Estimates from a network trained on simulations for known or invented materials (not first-principles results)

ML-r2SCAN+rVV10 gives a (100) slab of Na3I2Br (Immm, No. 71) (from the bulk band edges) an ionization potential of 6.2 eV.
ML-hybrid DFT (HSE06) gives a (21-1) slab of Tb7LuO12 (C2/c, No. 15) (from the bulk band edges) (remark: 4f levels left out) an ionization potential of 6.7 eV.
ML-hybrid DFT (HSE06) predicts that the (100) surface of Sr2NiWO6 (Fm-3m) (from the bulk band edges) has an ionization potential of 5.4 eV.
ML-DFT (r2SCAN) gives the (121) surface of Rb2Pt(CN)4 (Imma) (from the bulk band edges) an ionization potential of 6.1 eV.
ML-hybrid DFT (HSE06) predicts that a (10-1) slab of BaPrAg4AsO7 (P2_1/m, No. 11) (from the bulk band edges) (remark: 4f levels left out) has an ionization potential of 5.2 eV.
ML-hybrid DFT (HSE06) gives a (100) slab of Cu4MoWO8 (I-4, No. 82) (from the bulk band edges) an ionization potential of 6.0 eV.
ML-r2SCAN+U predicts that a (20-1) slab of MnGa2(AsO4)2(OH)2 (C2/m, No. 12) (from the bulk band edges) has an ionization potential of 7.2 eV.
ML-hybrid DFT (HSE06) predicts that a (001) slab of Bi2ZnO4 (C2/m, No. 12) (from the bulk band edges) has an ionization potential of 6.2 eV.
ML-r2SCAN+rVV10 predicts that a (010) slab of Ga2SiSe5 (C222_1, No. 20) (from the bulk band edges) has an ionization potential of 6.0 eV.
ML-DFT (r2SCAN) predicts that a (10-11) slab of sodium antimony disulfide (R-3, No. 148) (from the bulk band edges) has an ionization potential of 5.1 eV.
ML-DFT (r2SCAN) gives a (20-1) slab of MnNa2Zr2S6 (C2/m, No. 12) (from the bulk band edges) an ionization potential of 4.9 eV.
ML-DFT (r2SCAN) gives a (11-1) slab of Hf3Ga6WO18 (C2/m, No. 12) (from the bulk band edges) an ionization potential of 8.1 eV.
ML-r2SCAN+U predicts that a (101) slab of ZnNi8HgS10 (C2/m, No. 12) (from the bulk band edges) has an ionization potential of 5.5 eV.
ML-DFT (r2SCAN) gives a (101) slab of GaSi3N5 (P2_12_12_1, No. 19) (from the bulk band edges) an ionization potential of 6.6 eV.
ML-hybrid DFT (HSE06) gives a (110) slab of ZnHfO3 (Ibam, No. 72) (from the bulk band edges) an ionization potential of 7.8 eV.
ML-hybrid DFT (HSE06) predicts that the (310) surface of Mg2BeTeSe2 (Imm2) (from the bulk band edges) has an ionization potential of 6.3 eV.
ML-DFT (r2SCAN) gives the (001) surface of K3NdSb2O6 (P-1) (from the bulk band edges) (remark: 4f levels left out) an ionization potential of 4.2 eV.
ML-DFT (r2SCAN) gives the (001) surface of Ba5Al2Ge3O14 (C2/c) (from the bulk band edges) an ionization potential of 5.8 eV.
ML-hybrid DFT (HSE06) predicts that the (100) surface of CaZnPF (P4/nmm) (from the bulk band edges) has an ionization potential of 4.2 eV.
ML-DFT (r2SCAN) predicts that a (010) slab of nickel disulfide (Pnnm, No. 58) (from the bulk band edges) has an ionization potential of 5.3 eV.
ML-r2SCAN+U predicts that a (210) slab of orthorhombic samarium cobalt oxide (from the bulk band edges) (remark: 4f levels left out) has an ionization potential of 6.4 eV.
ML-DFT (r2SCAN) gives a (121) slab of Sn3PtSe4 (P4_2/m, No. 84) (from the bulk band edges) an ionization potential of 5.1 eV.
ML-hybrid DFT (HSE06) predicts that a (010) slab of C8H5Mn2NO8 (P-1, No. 2) (from the bulk band edges) has an ionization potential of 5.9 eV.
ML-hybrid DFT (HSE06) predicts that the (001) surface of Li4MnTaO6 (C2) (from the bulk band edges) has an ionization potential of 4.7 eV.
ML-DFT (r2SCAN) gives the (001) surface of C20H20N4O6S2 (P-1) (from the bulk band edges) an ionization potential of 5.6 eV.
ML-DFT (r2SCAN) predicts that a (001) slab of K2RbCo(CN)6 (P2_1/c, No. 14) (from the bulk band edges) has an ionization potential of 7.2 eV.
ML-hybrid DFT (HSE06) predicts that a (10-12) slab of RhRuSbO6 (P-31c, No. 163) (from the bulk band edges) has an ionization potential of 6.8 eV.
ML-r2SCAN+U+rVV10 gives a (001) slab of chromium(III) oxychloride (Pmmn, No. 59) (from the bulk band edges) an ionization potential of 7.0 eV.
ML-hybrid DFT (HSE06) predicts that the (110) surface of Ag3In(AsO4)2 (C2/m) (from the bulk band edges) has an ionization potential of 7.4 eV.
ML-DFT (r2SCAN) gives a (010) slab of Bi2TeO6 (Pmm2, No. 25) (from the bulk band edges) an ionization potential of 7.2 eV.
ML-hybrid DFT (HSE06) gives the (103) surface of Li2CaO2 (Immm) (from the bulk band edges) an ionization potential of 4.9 eV.
ML-DFT (r2SCAN) predicts that a (100) slab of SnP2S4 (Cmm2, No. 35) (from the bulk band edges) has an ionization potential of 5.9 eV.